Machine-learning estimates, not calculations

## wurtzite BeO, nearest-neighbor pair of Si substituting for Be and a C atom occupying a Be site
ML-predicted HSE06 results
remark: shallow levels aren't counted
position of the +4/+2 level above the VBM: 3.61 eV

## HfZrO4 [Pc], Li on Zr's site next to Ta on Hf's site, an ordered alloy
ML-predicted HSE06 results
remark: shallow levels aren't counted
distance of the +1/0 level below the conduction band: 4.61 eV